Estimates, from a fitted model

ML-estimated polycrystalline Poisson's ratio:
ScLaS$_3$ | 0.29
CaSm2Al2O7 | 0.23
FeCoTi | 0.31
H$_{1.5}$Cd$_{0.5}$ | 0.30
Al$_2$Sm$_2$BaO$_7$ | 0.24
Ni$_5$In | 0.32
Zn$_2$AlNb | 0.23
Nd$_2$La | 0.28
CaLi$_3$C$_2$ | 0.25
Hf$_{0.05}$Ta$_{0.95}$C$_{0.99}$ | 0.23
LaCeP2 | 0.26
Ge$_2$O | 0.24
Rb$_2$N | 0.30
Pd$_5$Sn | 0.36
Rb0.9Cs0.1 | 0.35